crystal, method, remark, ideal work of separation (W_sep) [J/m²]
In(101) in contact with NiSi(111) (MnP structure), ML-r2SCAN+rVV10, this method failed a lab check, 1.83